# Approximate values from a learned model for real and hypothetical materials

formula & symmetry & theory & birefringence at long wavelengths \\
\hline
Rb₃Ca₂NpS₆ & C2/m, no. 12 & ML-r2SCAN+rVV10 shifted to the HSE06 gap & 0.090 \\